rhombohedral Mg3(BO3)2 (space group No. 167), (0001) slab, from the bulk band edges by ML-DFT-HSE06 → IP 6.9 eV
crystalline Ru3Zn/amorphous Al2O3 stack by ML-DFT-r2SCAN (remark: a learned potential made the glass) → work of adhesion W_ad for rigid separation 1.3 J/m^2